Machine-learning estimates, not calculations

3C-SiC, vacancy-assisted diffusion of substitutional N on Si sites, q=+1 | ML-predicted r²SCAN | migration barrier 6.98 eV
rhombohedral LaAlO₃, Br hopping between interstitial positions, q=-1 | estimated r²SCAN | migration barrier 1.19 eV
rocksalt ZrN, vacancy-assisted diffusion of substitutional S on N sites | surrogate r²SCAN | migration barrier 3.91 eV
garnet Y₃Al₅O₁₂, Bi hopping between interstitial positions, q=+5 | ML-predicted r²SCAN | migration barrier 1.97 eV
rhombohedral LiTaO₃, Lu hopping between interstitial positions, q=+3 | estimated HSE | migration barrier 3.21 eV
GeO2 (P3121), C migration by the interstitial mechanism, α-quartz, charge +4 | ML-estimated r²SCAN | migration barrier 1.4 eV
zincblende ZnS, Be hopping between interstitial positions, q=0 | ML-HSE | migration barrier 0.92 eV
β-Ga₂O₃, vacancy-assisted diffusion of substitutional P on O sites, q=+3 | surrogate r²SCAN | migration barrier 2.13 eV
fluorite-type CaF₂, Nb hopping between interstitial positions, q=+2 | ML-predicted r²SCAN | migration barrier 2.32 eV
diamond-cubic C, vacancy-assisted diffusion of substitutional Hf on C sites, q=-2 | estimated r²SCAN | migration barrier 8.59 eV
wurtzite ZnO, Nb hopping between interstitial positions, q=+2 | surrogate r²SCAN | migration barrier 0.97 eV
zincblende ZnTe, vacancy-assisted diffusion of substitutional Si on Zn sites, q=-2 | ML-predicted HSE | migration barrier 1.73 eV
corundum Al₂O₃, N hopping between interstitial positions, q=-1 | ML-predicted r²SCAN | migration barrier 1.86 eV
ordered zincblende In₀.₅Ga₀.₅As, B hopping between interstitial positions, q=+3 | ML-estimated r²SCAN | migration barrier 1.15 eV
zincblende GaAs, S hopping between interstitial positions, q=+2 | surrogate r²SCAN | migration barrier 1.21 eV
wurtzite AlN, vacancy-assisted diffusion of substitutional Hf on Al sites, q=-2 | surrogate r²SCAN | migration barrier 2.65 eV